Machine-learning estimates, not calculations

At the ML-estimated HSE06 level, substitutional Li on the Sn site directly beside Zr on the Sn sublattice in α-SnO shows a neutral complex dissociation energy of 0.14 eV.

At the ML-estimated HSE06 level, Na at a Si site beside Ga substituting for N in orthorhombic Si2N2O (remark: shallow levels aren't counted) shows a position of the +1/0 level above the VBM of 2.11 eV.

At the surrogate HSE06 level, the first-neighbour pair formed by one Zr atom in place of a host Zn atom and one Cr atom in an interstitial position in wurtzite ZnO shows a binding energy (positive if they attract) (Zr_Zn(+2) + Cr_i(0) → Zr_Zn–Cr_i(+2)) of 0.28 eV.

At the surrogate HSE06 level, the N interstitial paired with Ni at an interstitial site at nearest-neighbour distance in diamond cubic Si shows a pair binding energy for a Fermi level at the valence band's top of 0.76 eV.

At the ML-HSE06 level, the Mg_Ge substitutional defect in the first coordination shell of one Ti atom in place of a host Ge atom in alpha-quartz GeO2 (P3121) (remark: shallow levels aren't counted) shows a +1/0 thermodynamic level (from VBM) of 0.94 eV.

According to estimated HSE06, O at a site normally held by C and Te substituting for Si on neighbouring sites in 4H-SiC (P63mc) has a binding energy associated with O_C(0) + Te_Si(+1) → O_C–Te_Si(+1) of 2.32 eV.

According to surrogate r2SCAN, Be migration by the interstitial mechanism in CaF2 (Fm-3m) (fluorite-type, charge +2) has an activation energy for migration of 0.96 eV.

At the ML-HSE06 level, interstitial N and In on the Ge sublattice on neighbouring sites in zinc-blende SiGe (an ordered alloy) (remark: shallow levels aren't counted) shows a -1/-2 thermodynamic level (from VBM) of 1.05 eV.